crystal & symmetry & system & functional & remark & result \\
\hline
amorphous Zr32Cu38N30 & - & - & ML-r²SCAN & a learned potential made the glass; the modulus is about 15% above a fully relaxed glass's & E 127 GPa \\
TiCoPd$_{5}$ & P4/mmm, No. 123 & - & ML-r²SCAN & - & electron-phonon resistivity at 300 K 16.7 μΩ-cm \\
CdScCrO4 & Imma & - & ML-HSE06 & - & ion-clamped dielectric constant 4.16 \\
Ba$_{2}$HfS$_{4}$(001) (I4/mmm) deposited on BaSiN$_{2}$(010) (Cmce) & - & - & ML-r²SCAN+rVV10 with HSE06 band edges & - & VBO (Ba$_{2}$HfS$_{4}$ − BaSiN$_{2}$) -1.31 eV \\
Ge$_{2}$Sb$_{2}$Te$_{5}$(0001) (P$\bar{3}$m1) on a Cs$_{2}$P$_{3}$(111) (Fmmm) substrate, fit 3 & - & - & ML-r²SCAN+rVV10 & this method failed a lab check & work of separation (WoS) 0.30 J/m2 \\
amorphous zirconium tantalum silicon oxide (Zr$_{0.37}$Ta$_{0.38}$Si$_{0.25}$O$_{2.19}$) & - & - & ML-r²SCAN with HSE06's shift & a learned potential made the glass; this method failed a lab check & predicted optical band gap (Tauc) 5.00 eV \\
Mg4Ta2O9 & P-3c1 & Ta on Mg's site & ML-DD-RSH-CAM & further charges may be stable & (0/-) level relative to the valence band maximum 6.35 eV \\
(0 0 1)-oriented Sc$_{4}$Mg$_{3}$Al surface & P4/mmm, No. 123 & - & ML-RPBE & - & DFT-RPBE CO adsorption energy -2.97 eV \\
film of Cr(110) on BeO(11$\bar{2}$0) (wurtzite type) & - & - & ML-r²SCAN+rVV10 & this method failed a lab check & interfacial cleavage energy 1.11 J/m2 \\
Si/Ga$_{2}$Ge$_{2}$O$_{7}$ interface & - & - & ML-r²SCAN with hybrid band edges & a learned potential made the glass; this method failed a lab check & conduction band offset (Ga$_{2}$Ge$_{2}$O$_{7}$ relative to Si) -0.13 eV \\
K$_{2}$Pa$_{2}$TeSe$_{6}$S$_{2}$ & P4/mmm, No. 123 & - & ML-r²SCAN+rVV10 & - & electron effective mass m* 3.0 m0 \\
Sc$_{5}$Zn$_{5}$Cu$_{2}$Ag$_{2}$ & R$\bar{3}$m, No. 166 & Zn vacancy (V$_\text{Zn}$) diffusion, path: the easiest & ML-r²SCAN on a learned potential's paths & - & migration energy 0.68 eV \\